Estimated by a model fitted to DFT

At the ML-estimated r2SCAN+rVV10 level, SrNbO$_3$(100) on a rhodium silicide (110) substrate shows a work of interfacial separation of 2.27 J/m^2.
At the ML-estimated r2SCAN+rVV10 level, Ag$_3$Sn(100) on a BiCuS$_2$(001) substrate (remark: this method failed a lab check: work of separation) shows a work of interfacial separation of 0.79 J/m^2.
At the ML-estimated r2SCAN+rVV10 level, LaMg(100) on a V$_6$Si$_5$(010) substrate shows a work of interfacial separation of 2.74 J/m^2.
According to ML-estimated r2SCAN+rVV10, HfGeTe$_4$(010) on a cubic lead titanate (110) substrate has a work of interfacial separation of 0.33 J/m^2.
At the ML-estimated r2SCAN+rVV10 level, hexagonal cobalt(0001) on a lithium bromide (100) substrate (remark: this method failed a lab check: work of separation) shows a work of interfacial separation of 0.39 J/m^2.
At the ML-estimated r2SCAN+rVV10 level, magnesium(0001) on a tantalum carbide (100) substrate shows a work of interfacial separation of 1.42 J/m^2.
According to ML-estimated r2SCAN+rVV10, Pm-3m TmAu(110) on P4132 Ta3Al2C(110) has a work of interfacial separation of 3.07 J/m^2.
At the ML-estimated r2SCAN+rVV10 level, the TaN-terminated tantalum nitride (11$\bar{2}$1) (ε-TaN structure)/platinum(111) interface (remark: this method has passed no lab check, and failed one on pairs that react) shows a work of separation (WoS) of 3.84 J/m^2.
According to ML-estimated r2SCAN+rVV10, Sb$_2$Te(0001) on a bismuth oxyfluoride (001) substrate (remark: this method failed a lab check: work of separation) has a work of interfacial separation of 0.28 J/m^2.
At the ML-estimated r2SCAN+rVV10 level, Cmcm ZrGe2(021) on P4/mmm MnPt(110) shows a work of interfacial separation of 2.8 J/m^2.
At the ML-estimated r2SCAN+rVV10 level, the rhenium diboride (10$\bar{1}$0) (rhenium diboride type)/palladium(111) interface (remark: this method has passed no lab check, and failed one on pairs that react) shows a work of separation (WoS) of 4.58 J/m^2.
At the ML-estimated r2SCAN+rVV10 level, Fm-3m Ag(110) on P63/mmc VP(10-10) shows a work of interfacial separation of 1.77 J/m^2.